Estimates for ideal, clean interfaces

At the ML-r2SCAN+rVV10 level, the interface between Cu(111) and VSi2(11−21) (C40 structure) (remark: this method has passed no lab check, and failed one on pairs that react) shows a reversible work per unit area to separate the interface into two free surfaces of 3.2 J m-2.